Surrogate-model predictions

| compound | symmetry | case | functional | remark | trap level Et − Ev (-/2-) [eV] |
|---|---|---|---|---|---|
| monoclinic HfO2 | P21/c | B on Hf's site next to Zr on Hf's site | ML-predicted HSE06 | shallow levels aren't counted | 5.19 |